Wherever a method is named below, the value is a machine-learned estimate of what it would give, not a calculation or measurement. Some random noise has been added.

Result for aluminum substituting for Ge where Nb3Ge meets Ge(111) (remark: an idealized interface), surrogate r2SCAN level, segregation energy: -0.77 eV.
For the E_b (positive = bound) for neutral defects of the Fe–Al complex (Fe_B–Al_i) in hexagonal boron nitride, surrogate HSE06 yields 5.2 eV.
Result for a pair of adjacent defects in 1L WS2 comprising an adsorbed sulfur atom and an adsorbed carbon atom, surrogate HSE06 level, neutral-pair binding energy (positive when the pair is more stable than its separate neutral parts): 1.4 eV.
Surrogate r2SCAN | bismuth at a site normally held by Si at the interface between MoIr3 and SiGe(100) (remark: an idealized interface) | interface segregation energy | about -1.7 eV
The E_bind for neutral defects (isolated defects minus complex) that surrogate HSE06 assigns to the S–O complex (S(O)–Oᵢ) in beta-gallium oxide (C2/m) is 0.42 eV.
Entry for Rh(001) bonded to corundum-type Ga2O3(11-20) with 1.4e15 oxygen atoms per square centimetre in between (remark: not checked against measurements): surrogate r2SCAN work of separation (relaxed separated slabs minus the joined interface, per unit area, with the impurity on its preferred side) = 0.1 J/m^2.
For the interfacial work of separation of the Pd(111)-on-α-cristobalite-type SiO2(101) interface carrying an amount of nitrogen equivalent to 0.17 ML (remark: this method failed a lab check: a work of adhesion's change between two substrates), surrogate r2SCAN+rVV10 yields 0.50 J/m^2.
What does surrogate HSE06 give for the binding energy (positive if they attract) (between neutral defects) of a defect pair of Hf on a lattice site and F on a lattice site (HfGe–FGe) in diamond-cubic Ge (Fd-3m, no. 227)? 2.7 eV.
If surrogate HSE06 is used for the defect in Ge made by adding an interstitial chlorine atom to the vacancy-dopant cluster Zn2V, the resulting sequential binding energy (energy with which the preformed neutral cluster holds one further neutral interstitial) is about 3.8 eV.
For the Rh2Si/Si(111) interface with cobalt at an interstitial site (remark: an idealized interface), we find the surrogate r2SCAN bulk-to-interface segregation energy to be -3.33 eV.
For a pair made of Te on the S site and Na at an interstitial site (Te_S–Na_i) in 2H-molybdenum disulfide (P63/mmc, hexagonal), surrogate HSE06 gives the binding energy for neutral pair from neutral constituents (energy cost of separating the pair) as about 0.2 eV.
For a system consisting of Be_{Si}-Hfᵢ in zinc-blende SiGe (F-43m, ordered alloy), the surrogate HSE06 binding energy of the complex (positive if bound) for neutral pair from neutral constituents is 1.8 eV.
